# Approximate values from a learned model

amorphous hafnium bismuth titanium oxide (Hf0.53Bi0.26Ti0.21O1.87) / ML-r2SCAN+rVV10 (remark: a learned potential made the glass) / tensile modulus 108 GPa
cubic Si(110)/monoclinic Te2O5(10-1) heterojunction / ML-r2SCAN+rVV10 with HSE06 band edges / ΔEv (Si relative to Te2O5) 2.14 eV